(Hf0.43Zr0.42Si0.15)O2 glass by ML-r2SCAN with HSE06's shift (remark: a learned potential made the glass; this method failed a lab check) → estimated Tauc gap 5.3 eV
PdSi/4H-SiC(000-1) metal-semiconductor junction by ML-r2SCAN with HSE06 band edges (remark: this method failed a lab check) → electron barrier 1.7 eV
Pd3RhV2 in P1 by ML-r2SCAN → shear modulus 78 GPa
KSb3S6 in C2/c by ML-r2SCAN → bulk modulus 19 GPa